Surrogate-model predictions

formula, theory, work of separation per unit area [J/m^2]
1T-PtTe₂ (0001)/hexagonal Hf₂S (0001), estimated r2SCAN+rVV10, 2.28
tetragonal Y₂BiO₂ (101)/rhombohedral Bi (0001), estimated r2SCAN+rVV10, 0.51